Estimated by a model fitted to DFT

Ga4GeO8(001) (C2/m) with a CoSi(110) (P2_13) overlayer / surrogate r²SCAN+rVV10 (remark: this method failed a lab check: work of separation) / work of separation 1.9 J/m²